Neural-network predictions:

Crystal & Space group & Method & Formation energy [eV per atom] \\
\hline
ZrMoGa3 & P63/mmc & ML-r2SCAN & -0.4 \\